Neural-network predictions for real and hypothetical materials (not simulated directly).

Within ML-HSE06, the Si_N defect in Al₂GaN₃ in Cm, No. 8 (remark: further charges may be stable) is found to have a transition level above valence band (+1/0) of 1.8 eV.
RhSn₂ on top of c-BN(001) was studied in ML-r2SCAN with HSE06 band edges (remark: this method failed a lab check), where its electron barrier equals 3.4 eV.
C₇HIKNO₄ in P2₁/c, No. 14 was studied in ML-HSE06, where its estimated band gap equals 2.7 eV.
amorphous Fe₇₀B₁₅Ni₉W₆ was studied in ML-r2SCAN (remark: a learned potential made the glass; the modulus is about 15% above a fully relaxed glass's), where its Young's modulus equals 165 GPa.